Estimated by a model fitted to DFT

estimated HSE06 gives Cu on the Hf site neighboring Y on the Hf site in monoclinic hafnium oxide (remark: shallow levels aren't counted) a (1+/0) donor level above the valence band of 0.42 eV. surrogate HSE06 predicts that a Be interstitial neighboring a Be interstitial in wurtzite gallium nitride in P63mc has a binding energy Eb (positive = bound) for (Be_i-Be_i)[2+] from Be_i[2+] + Be_i[2+] + 2 e⁻ of -0.2 eV.